Surrogate-model predictions

{"compound": "CoPt(001)/indium monotelluride (100)", "method": "ML-r2SCAN+rVV10", "W_sep [J/m2]": 2.38}
{"compound": "Zr2InN(10-10)/LuPd(110)", "method": "ML-r2SCAN+rVV10", "W_sep [J/m2]": 2.04}
{"compound": "P63/mcm Hf5Ge3(10-10) on Pnma GeSe(001)", "method": "ML-r2SCAN+rVV10", "remark": "this method failed a lab check: work of separation", "W_sep [J/m2]": 2.38}
{"compound": "I41/amd MoB(001) on P63mc MgTe(10-10)", "method": "ML-r2SCAN+rVV10", "remark": "this method failed a lab check: work of separation", "W_sep [J/m2]": 0.95}
{"compound": "actinium oxide (0001)/silica(001) (I-42d)", "method": "ML-r2SCAN+rVV10", "W_sep [J/m2]": 2}
{"compound": "Zr2InN(0001)/potassium auride oxide (110)", "method": "ML-r2SCAN+rVV10", "remark": "this method failed a lab check: work of separation", "W_sep [J/m2]": 0.52}
{"compound": "film of platinum(001) on ruthenium diboride (110)", "method": "ML-r2SCAN+rVV10", "remark": "this method has passed no lab check, and failed one on pairs that react", "W_sep [J/m2]": 4.7}
{"compound": "Ir2Si(001)/tungsten disulfide (0001)", "method": "ML-r2SCAN+rVV10", "remark": "this method failed a lab check: work of separation", "W_sep [J/m2]": 0.89}